Surrogate-model predictions

At the estimated r2SCAN+rVV10 level, Im-3m Ta(100) on P42/mnm TiO2(101) (remark: this method failed a lab check: work of separation) shows a work of separation of 2.94 J/m².